Values estimated by a neural network for real and hypothetical materials:

We ran ML-DFT (r2SCAN) on amorphous Si0.52Al0.24Ti0.24Ox (remark: a learned potential made the glass) and found that its energy of formation per atom is -2.99 eV/atom.

When amorphous Ga–Si–Se–S (8 at.% Ga, 40 at.% Si, 14 at.% Se and 38 at.% S) is calculated with ML-r²SCAN+D3 (remark: a learned potential made the glass), the energy of formation per atom is -0.39 eV/atom.

We ran ML-r²SCAN+D3 on amorphous Ge11Si89 (remark: a learned potential made the glass) and found that its energy of formation per atom is -0.50 eV/atom.

When amorphous Si0.58Sr0.34Al0.08Ox is calculated with ML-DFT (r2SCAN) (remark: a learned potential made the glass), the energy of formation per atom is -3.10 eV/atom.

We ran ML-DFT (r2SCAN) on amorphous Si-Mg-O-N (cation ratio Si:Mg = 89:11, N/(N+O) = 0.36) (remark: a learned potential made the glass) and found that its energy of formation per atom is -2.15 eV/atom.

We ran ML-DFT (r2SCAN) on amorphous Si-Sr-Y-O-N (cation ratio Si:Sr:Y = 72:21:7, N/(N+O) = 0.22) (remark: a learned potential made the glass) and found that its energy of formation per atom is -2.63 eV/atom.

We ran ML-r²SCAN+D3 on amorphous Ge–Si–Se (19 at.% Ge, 5 at.% Si and 76 at.% Se) (remark: a learned potential made the glass) and found that its energy of formation per atom is -0.15 eV/atom.

When amorphous As–S (23 at.% As and 77 at.% S) is calculated with ML-r²SCAN+D3 (remark: a learned potential made the glass), the energy of formation per atom is 0.01 eV/atom.

We ran ML-r²SCAN+D3 on amorphous Ge–Sb–Se–S (4 at.% Ge, 9 at.% Sb, 49 at.% Se and 38 at.% S) (remark: a learned potential made the glass) and found that its energy of formation per atom is 0.02 eV/atom.

When amorphous Si0.55Ta0.21Sc0.17Sr0.07Ox is calculated with ML-DFT (r2SCAN) (remark: a learned potential made the glass), the energy of formation per atom is -3.08 eV/atom.

We ran ML-DFT (r2SCAN) on amorphous Si0.55La0.45Ox (remark: a learned potential made the glass) and found that its energy of formation per atom is -3.32 eV/atom.

We ran ML-DFT (r2SCAN) on amorphous Si-Al-O-N (cation ratio Si:Al = 53:47, N/(N+O) = 0.33) (remark: a learned potential made the glass) and found that its energy of formation per atom is -2.31 eV/atom.